Surrogate-model predictions

Crystal; Functional; Remark; Result
LaH2(110) on a Li2Te(110) substrate; estimated r2SCAN+rVV10; this method failed a lab check: work of separation; work of interfacial separation 0.8 J/m²
Pnma Cr3C2(100) on P63/mmc MnAs(10-10); estimated r2SCAN+rVV10; -; work of interfacial separation 2.8 J/m²
Li2S(111) on an InSe(0001) (P6_3/mmc) substrate; estimated r2SCAN+rVV10; -; work of interfacial separation 0.3 J/m²
ZrSiS(001) on an YH2(110) substrate; estimated r2SCAN+rVV10; -; work of interfacial separation 1.6 J/m²
Ni2Si(101) on a PdAs2(111) substrate; estimated r2SCAN+rVV10; -; work of interfacial separation 2.6 J/m²
Pm-3m NdHg(111) on P63/mmc Ru(0001); estimated r2SCAN+rVV10; -; work of interfacial separation 3.1 J/m²
CaCN2(01-12) on a Si3Ge(110) [diamond structure (100)] substrate; estimated r2SCAN+rVV10; -; work of interfacial separation 0.6 J/m²
I4/mmm HfH2(101) on I-4 ZnGa2S4(100); estimated r2SCAN+rVV10; this method failed a lab check: work of separation; work of interfacial separation 1.1 J/m²
Fm-3m Rh2P(111) on P-3m1 Sm2O2S(01-11); estimated r2SCAN+rVV10; this method failed a lab check: work of separation; work of interfacial separation 1.1 J/m²
Ag2BaSnSe4(001) on a Zn3Mo2O9(001) substrate; estimated r2SCAN+rVV10; -; work of interfacial separation 1.1 J/m²
NiGe(101) on a ZnSe(110) substrate; estimated r2SCAN+rVV10; this method failed a lab check: work of separation; work of interfacial separation 1 J/m²
La(111) on TiSi2(001) (C54 structure); estimated r2SCAN+rVV10; this method has passed no lab check, and failed one on pairs that react; work of separation (WoS) 2.6 J/m²